Please note that all values here are machine-learned estimates of the indicated method's results, not actual calculations or measurements. Some random noise has been added.

For NiGe on Ge(001) with interstitial Mn at the interface (remark: an idealized interface), the dopant segregation energy (best interface site relative to the semiconductor interior, negative if the interface is preferred) at the ML-estimated r2SCAN level of theory is -2.5 eV.
Applied to a complex of a substitutional Li atom and the Pt_i defect at nearest-neighbour separation in Ge (Fd-3m), ML-estimated HSE06 gives the neutral-pair binding energy (positive when the pair is more stable than its separate neutral parts) as about 3.1 eV.
According to ML-estimated HSE06, the neutral binding energy (referenced to the two isolated neutral defects, positive if pairing is favoured) for substitutional Ge on the Mo site with the Nb-on-Mo substitution as its nearest neighbour in monolayer MoSe2 equals about 0.9 eV.
Based on ML-estimated r2SCAN, the interfacial dopant segregation energy for the amorphous Y2O3/SiGe(001) interface with an extra Li atom between lattice sites (remark: an idealized interface; a learned potential made the glass) is estimated at -0.87 eV.
Method: ML-estimated r2SCAN; property: energy of segregation (dopant at the optimal interface site minus dopant in the semiconductor); structure: the Be-on-Si substitution at the junction of amorphous Ga2O3 and Si(001) (remark: an idealized interface; a learned potential made the glass); value: -1.16 eV.
The interface segregation energy obtained with ML-estimated r2SCAN for the Al_i defect at the junction of ErSb and SiGe(110) (remark: an idealized interface) is -3.48 eV.
Our ML-estimated HSE06 estimate of the defect-pair binding energy for a defect pair in La2O3 (P-3m1) with a single Sb atom replacing O next to substitutional Cl on the O site (remark: all defects neutral) is 2.49 eV.
The ML-estimated HSE06 result for the defect-pair binding energy (all species neutral, positive for attraction) of the 1NN complex of the S interstitial with an extra Li atom between lattice sites in Hf0.5Zr0.5O2 in hafnia's polar orthorhombic form, with Hf and Zr in alternate (001) planes is 3.3 eV.
Result for the amorphous La2O3/Si(001) heterointerface hosting interstitial S (remark: an idealized interface; a learned potential made the glass), ML-estimated r2SCAN level, segregation energy (negative when the best interface site is more stable than a site inside the semiconductor): about -3.2 eV.
